Estimates from a network trained on simulations for materials that may not exist.

ML-r²SCAN gives Al at infinite dilution in cobalt metal (Co) [I-43m] a heat of solution from its element of -0.92 eV.
ML-r²SCAN gives Mn and Ti on each other's sites in Ti7Mn [Im-3m] (charge: 0) an energy to exchange two nearby atoms of -0.13 eV.
ML-r²SCAN predicts that crystalline Hf3MoN4 on amorphous HfSiO4 with 4.5 O/nm² between them (remark: a learned potential made the glass) has a unrelaxed work of separation of 3.83 J/m².
ML-r²SCAN+D3 predicts that amorphous Al15Sb3Se52Te30 (remark: a learned potential made the glass) has a formation energy of -0.22 eV/atom.
ML-HSE predicts that substitutional O on the F site (O_F) in fluorite calcium difluoride (remark: further charges may be stable) has a transition level above valence band (+1/0) of 1.92 eV.
ML-r²SCAN+rVV10 gives Mn5H6TlN3O2 [P-1] a mean electron effective mass of 2.13 electron masses.
ML-r²SCAN+rVV10 with HSE06 band edges predicts that tetragonal TaTe4(100) on tetragonal SnO2(100) (remark: this method failed a lab check) has an electron barrier of -0.30 eV.
ML-r²SCAN+rVV10 with HSE06 band edges predicts that a film of rhombohedral Ba2NF(0001) on tetragonal KN3(112) has a valence offset (film less substrate) of 2.97 eV.
ML-r²SCAN with HSE06 band edges predicts that a TaAl3/CdTe(001) Schottky contact (remark: this method failed a lab check) has an electron barrier of 0.23 eV.
ML-r²SCAN predicts that amorphous Ta0.55Ir0.25Si0.2 (remark: a learned potential made the glass; the modulus is about 15% above a fully relaxed glass's) has a Young's modulus of 188 GPa.
ML-r²SCAN+U predicts that ZrSr11O30 (zirconium strontium oxide) [Pm] has a predicted band gap of 2.88 eV.
ML-r²SCAN with hybrid band edges gives a-Ta0.6Si0.4O2.3/GaN (remark: a learned potential made the glass; this method failed a lab check) an electron barrier of 1.73 eV.
an ML model of a dielectric-dependent hybrid with spin–orbit coupling gives the interface of β-Al1.25In0.5Ga0.25O3 with β-Al0.25In0.25Ga1.5O3, strained to β-Ga2O3 (−201) (remark: this method failed a lab check) an electron barrier from the first layer into the second of -0.51 eV.
ML-r²SCAN predicts that Sb2Nb5O16 [Pc] has a mean electron effective mass of 3.8 electron masses.
ML-r²SCAN predicts that the (001) surface of Zr2TcB6 [C222] has a surface energy of 2.99 J/m².
ML-HSE gives MgTa6O16 (magnesium tantalum oxide) [Pmm2] an electronic permittivity of 4.66.